Surrogate-model predictions

| compound | functional | remark | work of interfacial separation [J/m²] |
|---|---|---|---|
| P6/mmm ThIr5(10-10) on P63/mmc LaSeF(10-10) | estimated r2SCAN+rVV10 | this method failed a lab check: work of separation | 0.93 |
| TiIr$_3$(111) [Pm$\bar{3}$m]/SnS$_2$(0001) [P$\bar{3}$m1] stack | estimated r2SCAN+rVV10 | this method failed a lab check: work of separation | 2.08 |
| F-43m AlP(110) on Ibam SiS2(010) | estimated r2SCAN+rVV10 | - | 0.19 |
| I-42d AgAlSe2(110) on I-42d AgGaSe2(110) | estimated r2SCAN+rVV10 | - | 0.92 |
| Au(100) [Fm$\bar{3}$m]/ThIr$_5$(11$\bar{2}$1) [P6/mmm] stack | estimated r2SCAN+rVV10 | - | 3.15 |
| Cr(100) [Im$\bar{3}$m]/InP(100) [F$\bar{4}$3m] stack | estimated r2SCAN+rVV10 | this method failed a lab check: work of separation | 2.59 |
| Ta(110) [Im$\bar{3}$m]/BP(110) [F$\bar{4}$3m] stack | estimated r2SCAN+rVV10 | this method failed a lab check: work of separation | 4.51 |
| NaCl(100) [Fm$\bar{3}$m]/OsAl$_2$(001) [I4/mmm] stack | estimated r2SCAN+rVV10 | - | 0.33 |
| Au(110) [Fm$\bar{3}$m]/SnO$_2$(100) [P4$_2$/mnm] stack | estimated r2SCAN+rVV10 | this method failed a lab check: work of separation | 0.95 |
| R-3m Bi(01-12) on I4/mcm Fe2B(211) | estimated r2SCAN+rVV10 | - | 2.06 |
| TiN(100) [Fm$\bar{3}$m]/Cu$_2$CdGeTe$_4$(001) [I$\bar{4}$2m] stack | estimated r2SCAN+rVV10 | this method failed a lab check: work of separation | 1.03 |
| NdHg(100) [Pm$\bar{3}$m]/Pd$_3$Sn(100) [Pm$\bar{3}$m] stack | estimated r2SCAN+rVV10 | - | 3.6 |